According to ML-DFT-r2SCAN, the (210) face of Ba$_2$Hf$_2$TiCrN$_7$ (Cmce, No. 64) has a specific surface energy of 1.1 J/m^2.